Surrogate-model predictions

Compound	Space group	Case	Method	Result
baddeleyite-type HfO2	-	complex formed by N replacing O and an O vacancy	ML-predicted HSE06	pair binding energy (energy cost of separating the pair) for neutral pair from neutral constituents 2.88 eV
wurtzite GaN	P63mc	complex formed by Cu replacing Ga and the F interstitial	estimated HSE06	pair binding energy (energy cost of separating the pair) for (Cu_Ga-F_i)^{1-} formed from Cu_Ga^{0} + F_i^{1-} 0.97 eV
zinc-blende GaAs	-	complex formed by Mg replacing Ga and Mo replacing Ga	ML-predicted HSE06	pair binding energy (energy cost of separating the pair) for neutral pair from neutral constituents 1.1 eV
α-quartz SiO2	-	complex formed by the C interstitial and the N interstitial	ML-predicted HSE06	pair binding energy (energy cost of separating the pair) for (C_i-N_i)^{3-} formed from C_i^{2-} + N_i^{1-} -0.5 eV
hexagonal BN	-	complex formed by C replacing N and Zr replacing B	surrogate HSE06	pair binding energy (energy cost of separating the pair) for (C_N-Zr_B)^{1+} formed from C_N^{0} + Zr_B^{1+} 0.16 eV
zircon-type HfSiO4	-	complex formed by Sc replacing Si and the Fe interstitial	estimated HSE06	pair binding energy (energy cost of separating the pair) for (Sc_Si-Fe_i)^{3+} formed from Sc_Si^{0} + Fe_i^{3+} 1.71 eV
C	Fd-3m	Sc on C's site next to interstitial F	ML-HSE06	pair binding energy (energy cost of separating the pair) for n-type limit, EF = Ec -0.35 eV
HfZrO4	Pc	F on O's site next to Fe on Hf's site, an ordered alloy	ML-estimated HSE06	pair binding energy (energy cost of separating the pair) for neutral pair from neutral constituents 4.54 eV
alpha-quartz GeO2	P3121	complex formed by P replacing Ge and the N interstitial	estimated HSE06	pair binding energy (energy cost of separating the pair) for EF = Ev + Eg/2 0.74 eV
monoclinic ZrO2	-	complex formed by S replacing O and Y replacing Zr	surrogate HSE06	pair binding energy (energy cost of separating the pair) for EF = Ev + Eg/2 0.16 eV
wurtzite ZnO	-	complex formed by F replacing O and the Cr interstitial	ML-HSE06	pair binding energy (energy cost of separating the pair) for (F_O-Cr_i)^{2+} formed from F_O^{1+} + Cr_i^{1+} -0.53 eV
C-type Y2O3	-	complex formed by Ga replacing Y and Ge replacing Y	surrogate HSE06	pair binding energy (energy cost of separating the pair) for (Ga_Y-Ge_Y)^{2-} formed from Ga_Y^{1-} + Ge_Y^{1-} 0.47 eV